# Estimates from a network trained on simulations for materials that may not exist (not calculations)

Mn3AgBe2 (P4/mmm), (001) surface
functional: ML-r2SCAN meta-GGA
adsorption energy of OH by r2SCAN: -1.00 eV

In$_{0.3125}$Ga$_{0.6875}$As$_{0.5625}$P$_{0.4375}$/AlAs on In$_{0.125}$Al$_{0.875}$As(001)
functional: ML-HSE06+SOC
remark: this method failed a lab check
electron barrier from the first layer into the second: 0.22 eV

Gd(OH)2Cl (P21/m), (10-2) surface, from the bulk band edges
functional: ML-r²SCAN+rVV10
ionization potential: 7.20 eV

TiTa$_2$Se$_4$ (C2/m), pair of Ta_Se and Se_Ta antisite defects, charge: 0
functional: ML-r2SCAN meta-GGA
energy to exchange two nearby atoms: 6.21 eV

ML phosphorene/Co(10$\bar{1}$0)
functional: ML-r²SCAN+rVV10
unrelaxed work of separation: 3.82 J/m²

SrLa$_2$Rh$_4$Ge$_3$ (P$\bar{4}$m2)
functional: ML-r2SCAN meta-GGA
shear modulus: 29.1 GPa

ordered Ba$_{0.5}$Ca$_{0.5}$Ga$_2$O$_4$ (Imm2)
functional: ML-r²SCANh
estimated band gap: 4.77 eV

amorphous Al$_2$O$_3$ with a HfNb metal gate
functional: ML-r2SCAN meta-GGA
remark: a learned potential made the glass
unrelaxed work of separation: 3.61 J/m²

tetragonal HgCdTe$_2$(100) [zincblende (110)] with a trigonal Si$_3$N$_4$(10$\bar{1}$0) overlayer
functional: ML-r²SCAN+rVV10
remark: this method failed a lab check
work of separation: 1.10 J/m²

CaAg$_2$TiS$_4$ (I222)
functional: ML-r²SCAN and r²SCAN+rVV10
electronic permittivity: 8.2

BaY$_2$Ag$_3$ (P4/mmm), neutral $\mathrm{V_{Ba}}$ center, Ba-rich conditions
functional: ML-r2SCAN meta-GGA
formation energy: 1.65 eV

amorphous SiO$_2$ with a Ti$_3$Os metal gate
functional: ML-r2SCAN meta-GGA
remark: a learned potential made the glass
unrelaxed work of separation: 3.02 J/m²

PtAl$_2$ contact on α-Ga$_2$O$_3$(0001)
functional: ML-r²SCAN with HSE06 band edges
remark: this method failed a lab check
electron barrier: 0.10 eV

TmRh₂Cu₂ (I4/mmm, No. 139), (101) surface plane
functional: ML-r2SCAN meta-GGA
surface energy: 1.94 J/m2

Zn(0001) on HfO2(001) (tetragonal zirconia structure)
functional: ML-r²SCAN+rVV10 with HSE06 band edges
electron barrier: 1.29 eV

Sr$_3$PbSeS$_3$ (Cm), (201) face
functional: ML-r2SCAN meta-GGA
ionization potential: 4.64 eV

Na$_6$BrCl$_5$ (C2/m)
functional: ML-r2SCAN meta-GGA
electron effective mass: 0.39 m_e

CaAl4S7 (Pmn21), Al on Ca's site
functional: ML-HSE06 hybrid DFT
remark: further charges may be stable
transition level above valence band (+1/0): 2.38 eV

Mn$_4$Zn$_4$InGeN$_5$ (P$\bar{6}$m2)
functional: ML-r2SCAN meta-GGA
resistivity at 300 K: 57 μΩ cm

C$_{15}$H$_{16}$BrCuHf$_3$O$_2$ (P$\bar{1}$)
functional: ML-HSE06 hybrid DFT
estimated band gap: 3.65 eV

InGaSb$_2$ covered by amorphous Lu$_{0.7}$Al$_{0.3}$O$_{1.09}$N$_{0.27}$
functional: ML-r²SCAN with hybrid band edges
remark: a learned potential made the glass; this method failed a lab check
electron barrier: 2.59 eV

amorphous Se-Te-Ge (40 at.% Te and 10 at.% Ge, balance Se)
functional: ML-HSE06 hybrid DFT
remark: a learned potential made the glass
estimated gap without tail states: 1.59 eV

Na$_2$PdPt$_3$S$_8$ (P31m), neutral $\mathrm{V_{S}}$ center, S-rich conditions
functional: ML-r2SCAN meta-GGA
formation energy: 1.48 eV

Pt$_3$V (P4/mmm), (112) face
functional: ML-r2SCAN meta-GGA
work function: 5.12 eV